cubic TiZrPd2 intermetallic in Fm-3m, cubic by ML-r2SCAN meta-GGA → shear modulus G 24 GPa
monoclinic CsK4GeO4NH2 in C2, monoclinic by ML-r2SCAN meta-GGA → electron effective mass 0.5 m0
Zr3GeO8(101) contacted by Au(110) by ML-r2SCAN+rVV10 with HSE06 band edges (remark: this method failed a lab check) → φ_Bn 2.7 eV
KBaCd2AgAs3 in P63mc by ML-DFT (PBEsol) → shear modulus G 19 GPa
a-Ni59Ta11Te30 by ML-r2SCAN meta-GGA (remark: a learned potential made the glass) → energy of formation -0.1 eV/atom
MoIr3 on GaSb(001) by ML-r2SCAN meta-GGA → interface energy 1.1 J m⁻²
rhombohedral niobium aluminum cobalt silicide (NbAlCo51Si21) in R-3, rhombohedral, (01-18)-oriented surface by ML-r2SCAN+rVV10 → workfunction 4.8 eV
SrTiO3/BiAlxSc1−xO3 (x = 0.5) (substrate: SrTiO3(001)) by an ML model of a dielectric-dependent hybrid+SOC (remark: this method failed a lab check) → VBM of SrTiO3 relative to BiAl0.5Sc0.5O3 -0.5 eV
ZrO2/largely disordered Tl3Ir interface by ML-r2SCAN meta-GGA (remark: a learned potential made the glass; this method failed a lab check) → gate electrode EWF 3.9 eV
monoclinic barium phosphide (Ba3P14) in P21/c, monoclinic, C dopant on a P site (C_P) by ML-r2SCAN with HSE06 band edges (remark: further charges may be stable) → ε(+/0) − E_v 0.6 eV
monoclinic bismuth gallium oxide (BiGaO3) in Cm, monoclinic, (111)-oriented surface, from the bulk band edges by ML-r2SCAN meta-GGA → ionization potential (IP) 6.1 eV
Ir(001) on BN(110) (zinc blende structure) by ML-r2SCAN+rVV10 with HSE06 band edges → φ_Bn 3.4 eV
Ga(010) deposited on ZnO(10−10) by ML-r2SCAN+rVV10 with HSE06 band edges → φ_Bn -0.1 eV
triclinic HfZrO4(110) [baddeleyite (110)] contacted by CrB4(101) by ML-r2SCAN+rVV10 with HSE06 band edges (remark: this method failed a lab check) → φ_Bn 1.6 eV
RhAu3Sb2 in Cmmm, (101) surface by ML-r2SCAN meta-GGA → NH3 adsorption energy using the regularized-restored SCAN (r²SCAN) functional -0.8 eV
SnClF in P4/nmm by ML-r2SCAN meta-GGA → static k value 69
Bi(0001) deposited on B-terminated TiB2(0001) by ML-r2SCAN+rVV10 (remark: this method failed a lab check) → interfacial work of separation 1.5 J m⁻²
LuSi on top of Ge(110) by ML-r2SCAN with HSE06 band edges (remark: this method failed a lab check) → φ_Bn 0.5 eV
trigonal Ba3P6O6N8 in P-3, trigonal, C dopant on a N site (C_N) by ML-r2SCAN with HSE06 band edges (remark: further charges may be stable) → acceptor ionization energy (0/-) 1.5 eV
IrTe2–ML InSe interface by ML-r2SCAN+rVV10 with HSE06 band edges (remark: this method failed a lab check) → φ_Bn 0.8 eV
orthorhombic H3O5AgS in Pna21, orthorhombic, Na dopant on an Ag site (Na_Ag), in the growth regime where the defect forms most readily by ML-r2SCAN with HSE06 band edges (remark: further charges may be stable) → midgap formation energy 0.1 eV
Ir(110)–ML GeSe interface by ML-r2SCAN+rVV10 with HSE06 band edges (remark: this method failed a lab check) → φ_Bn 0.8 eV
tetragonal strontium scandium oxide (SrSc2O2) in P4/nmm, tetragonal, Sr–Sc antisite pair, charge: 0 by ML-r2SCAN meta-GGA → ΔE for site exchange of a nearby atom pair 2.1 eV
HfSiO4/B3Y interface by ML-r2SCAN meta-GGA (remark: a learned potential made the glass) → work of adhesion W_ad for rigid separation 2.1 J m⁻²
hexagonal Fe3Ga intermetallic in P63/mmc, hexagonal, (21-30)-oriented surface by ML-r2SCAN meta-GGA → γ_surf 2.0 J m⁻²
Sr0.6Zr0.4O1.02N0.25/InGaAs2 interface by ML-r2SCAN with hybrid band edges (remark: a learned potential made the glass; this method failed a lab check) → conduction band offset (CBO, Sr0.6Zr0.4O1.02N0.25 minus InGaAs2) 2.2 eV
tetragonal magnesium germanide (Mg2Ge) in P4/nmm, tetragonal, (101)-oriented surface by ML-RPBE → RPBE ΔE_ads(*H) 0.4 eV
trigonal Si16C17(0001) surface in P31m, trigonal by ML-r2SCAN meta-GGA → ionization potential (IP) 5.3 eV
Li2Nb5AlGaPd in F-43m, (110) surface by ML-r2SCAN meta-GGA → γ_surf 1.8 J m⁻²
WSi2(001)/SrMoO4(001) stack by ML-r2SCAN+rVV10 (remark: this method failed a lab check) → interfacial work of separation 1.3 J m⁻²
Ga(010) deposited on ZrO2-terminated BaZrO3(001) by ML-r2SCAN+rVV10 (remark: this method failed a lab check) → interfacial work of separation 0.9 J m⁻²
NaTcF6 in F-43m by ML-r2SCAN meta-GGA → effective mass of a hole (m*_h) 17 m0